ML estimates for possibly hypothetical materials:

formula; symmetry; system; functional; remark; result
triclinic Ba2K2NiO2Se2; #2; paired K-on-Ni and Ni-on-K antisites, charge: 0; ML-DFT-r2SCAN; -; energy to exchange two nearby atoms 1.97 eV
interface of In0.3125Ga0.6875As0.5Sb0.5 with InAs0.125P0.875, coherently strained to (001)-oriented In0.375Ga0.625As; -; -; ML-HSE06 with spin–orbit coupling; this method failed a lab check; hole barrier from the first layer into the second 0.89 eV
ferrobustamite (Ca5FeSi6O18); -; at a temperature of 300 K; ML-r2SCAN+U; -; isotopically pure lattice thermal conductivity 3.3 W/(m K)
1L PtS2 contacted by WSi2(110); -; -; ML-r2SCAN+rVV10; -; unrelaxed work of separation 1.43 J/m²